Rough figures, taken from calculations and perturbed at random

CuAu-I ordered InGaAs2 in P-4m2, nearest-neighbour configuration of the Sn_In substitutional defect and one C atom in place of a host As atom, an ordered alloy
functional: approximate HSE06
binding energy evaluated at mid-gap: 0.12 eV

rhombohedral LiTaO3, interstitial N atoms with charge +3
functional: approximate r2SCAN
diffusion barrier (within the (0 0 1) plane): 1.1 eV

monoclinic ZrO2 in P21/c, C-on-O substitution next to the C-on-O substitution
functional: approximate HSE06
remark: a level of C_O–C_O may be missing
pair binding energy (C_O(-2) + C_O(+2) → C_O–C_O(0)): 4.74 eV

ZnTe in F-43m, Sn migration by the interstitial mechanism, zinc-blende, charge +2
functional: approximate r2SCAN
migration energy (in all three dimensions): 1.15 eV

zinc-blende GaP, Cd on Ga's site next to a vacancy of Ga
functional: approximate HSE06
remark: Cd_Ga–v_Ga can rearrange into a lower defect; v_Ga can rearrange into a lower defect
defect-pair binding energy for Cd_Ga(-1) + v_Ga(-2) → Cd_Ga–v_Ga(-3): -0.29 eV

zinc-blende GaAs, vacancy on the Ga sublattice paired with the B-on-Ga substitution at nearest-neighbour distance
functional: approximate HSE06
remark: B_Ga–v_Ga can rearrange into a lower defect
-1/-2 thermodynamic level (from VBM): 0.4 eV

β-Ga2O3 in C2/m, one Ti atom in place of a host Ga atom paired with a vacancy on the O sublattice at nearest-neighbour distance
functional: approximate HSE06
location of ε(+3/+1) above the valence band edge: 2.66 eV

wurtzite GaN, nearest-neighbour configuration of substitutional Mn on the Ga site and one Ga atom in an interstitial position
functional: approximate HSE06
remark: Mn_Ga–Ga_i(+1) has rearranged away from the named sites
binding energy evaluated at the conduction band's bottom: 1.97 eV